Surrogate-model predictions

| crystal | theory | remark | work of separation [J/m²] |
|---|---|---|---|
| R-3m KNdS2(0001) on P-3m1 CaMg2Bi2(10-11) | surrogate r2SCAN+rVV10 | - | 0.3 |
| film of α-MoB(001) on hexagonal Ho(0001) | surrogate r2SCAN+rVV10 | - | 3.7 |
| film of monoclinic SrGeO3(10-1) on SiO2(110) [I-42d] | surrogate r2SCAN+rVV10 | - | 1.8 |
| I-4 Zr3Te(100) on Cmcm NiB(010) | surrogate r2SCAN+rVV10 | - | 2.9 |
| P-3m1 Hf2N2S(0001) on I41/amd LuVO4(100) | surrogate r2SCAN+rVV10 | - | 1 |
| film of bcc Na(100) on cubic ZrB12(100) | surrogate r2SCAN+rVV10 | - | 1.5 |
| CoAl(110)/LiGaO2(010) | surrogate r2SCAN+rVV10 | this method failed a lab check: a work of adhesion's change between two substrates | 1.8 |
| film of monoclinic ZrTe3(001) on cubic ScAl3(111) | surrogate r2SCAN+rVV10 | - | 0.9 |
| film of cubic LuMg(110) on body-centered tetragonal In(101) | surrogate r2SCAN+rVV10 | - | 2.1 |
| film of tetragonal MgF2(110) on cubic RbCl(110) | surrogate r2SCAN+rVV10 | - | 0.6 |
| Fm-3m Al(111) on P4/nmm BiOI(001) | surrogate r2SCAN+rVV10 | this method failed a lab check: work of separation | 0.3 |
| film of hexagonal Sc5Si3(0001) on cubic CaO(100) | surrogate r2SCAN+rVV10 | this method failed a lab check: work of separation | 1.3 |